Ag1 Ga5 Ni4 in P4/mmm, #123 by ML-r2SCAN meta-GGA → largest principal plasma frequency 7.14 eV
Au4 Cu1 In2 Sr1 in R-3m, #166 by ML-r2SCAN meta-GGA → largest principal plasma frequency 6.78 eV
C4 Ga2 Ru2 Ta6 V1 in Pm, #6 by ML-r2SCAN meta-GGA → largest principal plasma frequency 3.60 eV
Co5 Fe5 Mn2 Ru2 in Cmmm, #65 by ML-r2SCAN meta-GGA → largest principal plasma frequency 4.05 eV
Au1 Pd5 Sn1 in P4/mmm, #123 by ML-r2SCAN meta-GGA → largest principal plasma frequency 5.84 eV
Ca2Au2Ga3 in C2/m by ML-r2SCAN meta-GGA → largest principal plasma frequency 5.40 eV
Th3Cd2C in Cmmm by ML-r2SCAN meta-GGA → largest principal plasma frequency 3.79 eV
Al1 Ge3 La2 Ti4 in Cmc21, #36 by ML-r2SCAN meta-GGA → largest principal plasma frequency 2.06 eV
B1 Nb2 Sb1 in P63/mmc, #194 by ML-r2SCAN meta-GGA → largest principal plasma frequency 3.56 eV
Cu1 Mg2 Pd8 in C2/m, #12 by ML-r2SCAN meta-GGA → largest principal plasma frequency 4.06 eV
Ca1 Ni5 Si3 in Cmcm, #63 by ML-r2SCAN meta-GGA → largest principal plasma frequency 3.50 eV
YHfZn17 in R3m by ML-r2SCAN meta-GGA → largest principal plasma frequency 4.18 eV
As1 Pd9 Si2 in P4/mmm, #123 by ML-r2SCAN meta-GGA → largest principal plasma frequency 3.10 eV
Al4 Au3 Sc2 Si1 in P-1, #2 by ML-r2SCAN meta-GGA → largest principal plasma frequency 4.62 eV
BaGe3BiSb4 in P3m1 by ML-r²SCAN+rVV10 → largest principal plasma frequency 3.14 eV
Ba2 Ca4 Cu1 Zr3 in P-4m2, #115 by ML-r2SCAN meta-GGA → largest principal plasma frequency 2.09 eV
In1 Pt2 Si2 Sr1 in P4mm, #99 by ML-r²SCAN+rVV10 → largest principal plasma frequency 6.00 eV
La2GaSi3 in R-3m by ML-r2SCAN meta-GGA → largest principal plasma frequency 4.60 eV
Ni2 Pd1 Te1 in Cmm2, #35 by ML-r2SCAN meta-GGA → largest principal plasma frequency 4.24 eV
Ba2 Ga3 Rh2 in C2/m, #12 by ML-r2SCAN meta-GGA → largest principal plasma frequency 3.68 eV
Er3Bi2Se in Fddd by ML-r2SCAN meta-GGA → largest principal plasma frequency 3.70 eV
Sc1 V1 Zn1 in Imma, #74 by ML-r2SCAN meta-GGA → largest principal plasma frequency 3.07 eV
Nb8 Sc1 in I4/mmm, #139 by ML-r2SCAN meta-GGA → largest principal plasma frequency 5.82 eV
Ag5 Ba2 Zn3 in P-4m2, #115 by ML-r2SCAN meta-GGA → largest principal plasma frequency 4.44 eV